# A fitted model's guesses for known or invented materials

* Mo alloyed with Hg (T = 900 K): ML-r²SCAN free energy of grain boundary segregation -1.24 eV
* Cu alloyed with N (T = 450 K): ML-r²SCAN free energy of grain boundary segregation -0.66 eV